Q: What does ML-r²SCAN with HSE06's shift give for amorphous ZrO2/Ta2O5-doped HfO2 (15.9 mol% ZrO2 and 5.8 mol% Ta2O5) (remark: a learned potential made the glass; this method failed a lab check)?
A: The estimated E_Tauc is 5.06 eV.

Q: What does ML-r2SCAN give for a monoclinic Li4ZnN3H3(010) slab (space group Cc)?
A: The IP is 3.67 eV.

Task: estimate the ML-r²SCAN+rVV10 result for ZrGe(001)/CaO(100) (remark: this method failed a lab check).
Answer: work of separation W_sep 0.94 J/m2

Task: estimate the ML-r2SCAN result for a dilute Mn dopant in cubic Pd (space group Fm-3m).
Answer: enthalpy of dissolution of the solute from its elemental form -1.64 eV

Task: estimate the ML model of the study of adsorption in HSE06 (starting from r²SCAN's structures) result for a tetragonal Sc2GeB2TeS3(103) slab (space group I-42d).
Answer: E_ads of CO (HSE06) -0.95 eV

Q: What does ML-HSE06 give for cubic Mg3BeTe4 (space group P-43m)?
A: The high-frequency dielectric constant is 5.41.

Task: estimate the ML-HSE06 with spin–orbit coupling result for In0.1875Ga0.8125P/AlAs on GaAs(001) (remark: this method failed a lab check).
Answer: valence band step from AlAs to In0.1875Ga0.8125P 0.21 eV

Q: What does ML-r²SCAN+rVV10 with HSE06 band edges give for Pm-3m ScAl3(110) on Fd-3m C(111) (remark: this method failed a lab check)?
A: The electron Schottky barrier is 4.10 eV.

Q: What does ML-r²SCAN+rVV10 give for triclinic C16H6CuN8 (space group P-1)?
A: The bulk modulus B0 is 15.7 GPa.

Task: estimate the ML-r2SCAN result for ZnS(110) covered by HfRu.
Answer: interface energy per unit area 0.72 J/m2

Task: estimate the ML-r²SCAN+rVV10 result for a-Al2O3-B2O3-SiO2 (37.4 mol% SiO2 and 22 mol% B2O3, balance Al2O3) (remark: a learned potential made the glass).
Answer: elastic modulus (E) 85 GPa

Task: estimate the ML-DD-RSH-CAM result for S on Al's site in Al5As3S3 (space group Pmm2) (remark: further charges may be stable).
Answer: acceptor ionization energy (0/−) 1.35 eV

Q: What does ML-r2SCAN give for Sc2CIn MAX phase?
A: The Drude plasma energy ħΩ_p is 3.92 eV.

Task: estimate the ML-r2SCAN result for tetragonal Mg3Ir (space group P4_2/mnm).
Answer: Drude plasma energy ħΩ_p 4.40 eV

Q: What does ML-r2SCAN give for amorphous B13Cu57Ni23Si7 alloy (remark: a learned potential made the glass; the modulus is about 15% above a fully relaxed glass's)?
A: The elastic modulus (E) is 106 GPa.

Task: estimate the ML-r2SCAN result for monoclinic K2BaTiS5 (space group P2_1).
Answer: isotope-pure κph at room temperature, averaged over directions (BTE, r2SCAN) 0.56 W/m·K

Q: What does ML-r2SCAN give for amorphous ZrO2/La2O3-doped HfO2 (18.1 mol% ZrO2 and 6.4 mol% La2O3) (remark: a learned potential made the glass)?
A: The static relative permittivity is 20.8.

Task: estimate the ML-r²SCAN+rVV10 result for trigonal Sr2SBr2 (space group P-3m1).
Answer: hole effective mass 1.76 mₑ

Q: What does ML-HSE06 with spin–orbit coupling give for the Ga0.5In0.5Sb–InAs heterointerface, strained to GaSb (001) (remark: this method failed a lab check)?
A: The conduction band step from In0.5Ga0.5Sb to InAs is -0.79 eV.

Q: What does ML-r2SCAN give for LaZrTi (space group P4/nmm)?
A: The Drude plasma energy ħΩ_p is 3.51 eV.

Task: estimate the ML-HSE06 result for orthorhombic MnGeF4 (space group Pmn2_1).
Answer: high-frequency dielectric constant 2.55

Q: What does ML-HSE06 give for a monoclinic BaH26C23N12(001) slab (space group P2_1/c) (from the bulk band edges)?
A: The IP is 6.73 eV.

Q: What does ML-r2SCAN give for a-Si0.59Mg0.41OxNy (N/(N+O) = 0.11) (remark: a learned potential made the glass)?
A: The static relative permittivity is 7.00.

Task: estimate the ML-r²SCAN+rVV10 with HSE06 band edges result for the Si(100)/Cu2ZnSnS4(001) interface.
Answer: valence band step from Cu2ZnSnS4 to Si 0.38 eV